Machine-learning estimates, not calculations

c-BN (111)B with a Ta₂AlC (0001) overlayer / estimated r2SCAN+rVV10 (remark: this method failed a lab check: work of separation) / work of separation 3.4 J/m2
BaNiF₆ (112̄0) with a hexagonal Co (101̄0) overlayer / estimated r2SCAN+rVV10 (remark: this method failed a lab check: work of separation) / work of separation 1.8 J/m2
SrBi₂O₄ (100) with a BaF₂ (110) overlayer / estimated r2SCAN+rVV10 / work of separation 0.4 J/m2
Pt3Sn(111) on Nb-ended Nb2AlC(0001) (211 MAX structure) / estimated r2SCAN+rVV10 (remark: this method has passed no lab check, and failed one on pairs that react) / work of separation 4.9 J/m2
P63mc InN(0001)A on P63mc AlN(0001)B / estimated r2SCAN+rVV10 / work of separation 3.3 J/m2
Im-3m Mo(111) on Pm-3m HoTl(111) / estimated r2SCAN+rVV10 / work of separation 3.2 J/m2
P41212 Ti5Si4(001) on Fm-3m Al(111) / estimated r2SCAN+rVV10 / work of separation 2.9 J/m2
KErTe₂ (101̄4) with a TaB₂ (0001) overlayer / estimated r2SCAN+rVV10 (remark: this method failed a lab check: work of separation) / work of separation 1.5 J/m2
Ti₂C (111) with a PaN (111) overlayer / estimated r2SCAN+rVV10 / work of separation 4.4 J/m2
CaTe (100) with a SrHg (100) overlayer / estimated r2SCAN+rVV10 (remark: this method failed a lab check: work of separation) / work of separation 0.6 J/m2
KNdTe₂ (0001) with a NaYS₂ (0001) overlayer / estimated r2SCAN+rVV10 / work of separation 0.8 J/m2
PbS (100) with a LaB₆ (111) overlayer / estimated r2SCAN+rVV10 (remark: this method failed a lab check: work of separation) / work of separation 0.7 J/m2
Ag₃PS₄ (100) with a Pd₂B (110) overlayer / estimated r2SCAN+rVV10 (remark: this method failed a lab check: work of separation) / work of separation 1.5 J/m2
N-terminated ε-TaN-structured TaN (112̄1)–Mg (0001) interface / estimated r2SCAN+rVV10 (remark: this method has passed no lab check, and failed one on pairs that react) / work of separation 2.2 J/m2
Gd₃NbO₇ (010) with an YB₁₂ (100) overlayer / estimated r2SCAN+rVV10 (remark: this method failed a lab check: work of separation) / work of separation 1.4 J/m2
TiTc (110) with a Tb (101̄1) overlayer / estimated r2SCAN+rVV10 / work of separation 3.2 J/m2
Fm-3m CdO(100) on Fm-3m GeTe(100) / estimated r2SCAN+rVV10 / work of separation 0.9 J/m2
SrSn (111) with a Ni₃Sn₄ (100) overlayer / estimated r2SCAN+rVV10 / work of separation 1.9 J/m2
Ti₆O (0001) with a LuMg (110) overlayer / estimated r2SCAN+rVV10 / work of separation 3.2 J/m2
MnF₂ (101) with a fcc Co (100) overlayer / estimated r2SCAN+rVV10 (remark: this method failed a lab check: work of separation) / work of separation 0.9 J/m2
Im-3m Cs(110) on I4/mmm HfH2(112) / estimated r2SCAN+rVV10 / work of separation 0.6 J/m2
BaSO₄ (100)–Cu₃Au (111) interface / estimated r2SCAN+rVV10 (remark: this method failed a lab check: a work of adhesion's change between two substrates) / work of separation 0.5 J/m2
Pd₂₀Te₇ (112̄0) with a Be (0001) overlayer / estimated r2SCAN+rVV10 / work of separation 2.7 J/m2
Fe₂B (001) with a Cu (111) overlayer / estimated r2SCAN+rVV10 / work of separation 3.7 J/m2